1. amorphous ZnO–In2O3–Ga2O3 (63.9 mol% ZnO, 23.8 mol% In2O3, 12.2 mol% Ga2O3): ML-r2SCAN+rVV10 (remark: a learned potential made the glass) density 6.04 g/cm3
2. amorphous (Al2O3)0.43(B2O3)0.38(Y2O3)0.19: ML-r2SCAN+rVV10 (remark: a learned potential made the glass) density 3.26 g/cm3
3. amorphous Hf64Ti30Si6 oxynitride with 50% N: ML-r2SCAN+rVV10 (remark: a learned potential made the glass) density 8.09 g/cm3
4. amorphous W16In8Se25S51 (at.%): ML-r2SCAN+rVV10 (remark: a learned potential made the glass) density 4.60 g/cm3
5. amorphous B58Ni42 oxide: ML-r2SCAN+rVV10 (remark: a learned potential made the glass) density 3.16 g/cm3
6. amorphous (PbO)0.5(GeO2)0.5: ML-r2SCAN+rVV10 (remark: a learned potential made the glass) density 6.51 g/cm3
7. amorphous Ta72Zr15Nb13 oxide: ML-r2SCAN+rVV10 (remark: a learned potential made the glass) density 6.84 g/cm3
8. amorphous As35Ge22S43: ML-r2SCAN+rVV10 (remark: a learned potential made the glass) density 3.57 g/cm3